A fitted model's guesses (not first-principles results).

| Compound | Space group | Case | Method | Remark | Result |
|---|---|---|---|---|---|
| BaSiO3 | R-3m | Co on Ba's site, in the growth that favours it most | ML-r2SCAN with HSE06 band edges | further charges may be stable | defect formation energy with E_F halfway between the VBM and CBM 1.82 eV |
| Ga4Al5Sb9 | C2 | interstitial H | an ML model of the study of a defect (r2SCAN+rVV10, against HSE06's band edges) | further charges may be stable | E_f(defect) at E_F = (E_V + E_C)/2 for the most favorable chemical potentials 1.64 eV |